# A fitted model's guesses for real and hypothetical materials (not simulated directly)

With ML-DFT-r2SCAN, we obtain for Cd2OS (I-42d) an isochoric specific heat at 298 K of 0.325 J/(g K). With ML-r2SCAN+rVV10, we obtain for CaAl2SnTe4 (P2/m) an isochoric specific heat at 298 K of 0.262 J/(g K). With ML-DFT-r2SCAN, we obtain for orthorhombic copper(II) niobate an isochoric specific heat at 298 K of 0.488 J/(g K). With ML-r2SCAN+rVV10, we obtain for rubidium hexachloroplumbate(IV) (Rb2PbCl6) (Fm-3m) an isochoric specific heat at 298 K of 0.363 J/(g K).